Machine-learning estimates, not calculations

Pt (111) coating on SiC (10−10) (4H type) | ML-estimated r²SCAN+rVV10 (remark: this method failed its lab check) | work of separation 3.83 J/m²
hexagonal Ta4AlC3 (0001) covered by tetragonal TaAs (101) | ML-estimated r²SCAN+rVV10 | work of separation 3.83 J/m²
CrB-type TaB (010) covered by delafossite PtCoO2 (0001) | ML-estimated r²SCAN+rVV10 | work of separation 6.95 J/m²
fcc Al (110) covered by cubic LuPd (100) | ML-estimated r²SCAN+rVV10 | work of separation 2.9 J/m²
tetragonal Sr2Nb5O9 (001) covered by hexagonal Ti2GaC (0001) | ML-estimated r²SCAN+rVV10 | work of separation 2.52 J/m²
chalcopyrite CaGeN2 (001) covered by tetragonal Mo2B (101) | ML-estimated r²SCAN+rVV10 (remark: this method failed a lab check: work of separation) | work of separation 2.98 J/m²
cubic Ca3SnO (110) covered by cubic InSb (110) | ML-estimated r²SCAN+rVV10 | work of separation 1.27 J/m²
α-SnWO4 (010) covered by bcc Li (110) | ML-estimated r²SCAN+rVV10 (remark: this method failed a lab check: work of separation) | work of separation 2.07 J/m²
tetragonal Mo2B (211) covered by tetragonal Ta2B (211) | ML-estimated r²SCAN+rVV10 | work of separation 5.6 J/m²
orthorhombic YGe3 (001) covered by tetragonal NbAs (001) | ML-estimated r²SCAN+rVV10 | work of separation 3.32 J/m²
chalcopyrite CuAlTe2 (001) covered by half-Heusler DyNiSb (100) | ML-estimated r²SCAN+rVV10 | work of separation 1.94 J/m²
cubic BaF2 (111) covered by chalcopyrite AgGaTe2 (101) | ML-estimated r²SCAN+rVV10 | work of separation 0.35 J/m²
hexagonal AuSn (0001) covered by cubic ZrMo2 (100) | ML-estimated r²SCAN+rVV10 | work of separation 3.65 J/m²
tetragonal ThOSe (001) covered by orthorhombic InS (100) | ML-estimated r²SCAN+rVV10 | work of separation 0.44 J/m²
CsCl-type TmTl (100) covered by bcc Li (100) | ML-estimated r²SCAN+rVV10 | work of separation 1.74 J/m²
Fm-3m ScSe(100) on I-4 ZnAl2Se4(100) | ML-estimated r²SCAN+rVV10 (remark: this method failed a lab check: work of separation) | work of separation 0.6 J/m²